## Al₄₂Si₁₀Te₄₈ glass
ML-r2SCAN+rVV10 results
remark: a learned potential made the glass
mean coordination: 3.5

## S₆₀Se₂₁Zr₁₉ glass
ML-r2SCAN+rVV10 results
remark: a learned potential made the glass
mean coordination: 3.2

## non-crystalline Cu₃Ni₅₀Pt₄₇
ML-r2SCAN meta-GGA results
remark: a learned potential made the glass
mean coordination: 11.9

## non-crystalline B₂₀Fe₅₉Hf₂₁
ML-r2SCAN meta-GGA results
remark: a learned potential made the glass
mean coordination: 11.9

## amorphous C25Ge75 at 2.608 g/cm³
ML-r2SCAN+rVV10 results
remark: a learned potential made the glass; the potential biases the coordination
mean coordination: 3.8

## amorphous Si40N31H29 at 2.366 g/cm³
ML-r2SCAN+rVV10 results
remark: a learned potential made the glass; the potential biases the coordination
mean coordination: 3.5

## S₀.₉P₀.₁ glass
ML-r2SCAN+rVV10 results
remark: a learned potential made the glass
mean coordination: 2.2

## amorphous Ge45As23Te32
ML-r2SCAN+rVV10 results
remark: a learned potential made the glass
mean coordination: 3.1

## Bi₆₃H₂₄N₁₃ glass (ρ = 1.898 g/cm³)
ML-r2SCAN+rVV10 results
remark: a learned potential made the glass; the potential biases the coordination
mean coordination: 3.5

## Ga₁₅Ge₂₉Se₅₂Si₄ glass
ML-r2SCAN+rVV10 results
remark: a learned potential made the glass
mean coordination: 3.1

## amorphous Ge31Se55Te14
ML-r2SCAN+rVV10 results
remark: a learned potential made the glass
mean coordination: 2.6

## non-crystalline B₁₅Hf₇₁Ta₁₄
ML-r2SCAN meta-GGA results
remark: a learned potential made the glass
mean coordination: 11.9

## amorphous Zr52Cr21Ni11Mg16
ML-r2SCAN meta-GGA results
remark: a learned potential made the glass
mean coordination: 12.1

## As₁₈Ge₆Sb₆Te₇₀ glass
ML-r2SCAN+rVV10 results
remark: a learned potential made the glass
mean coordination: 2.5

## amorphous W66Ge34
ML-r2SCAN meta-GGA results
remark: a learned potential made the glass
mean coordination: 11.4

## non-crystalline B₁₅Fe₆₄Mg₁₆Si₅
ML-r2SCAN meta-GGA results
remark: a learned potential made the glass
mean coordination: 11.9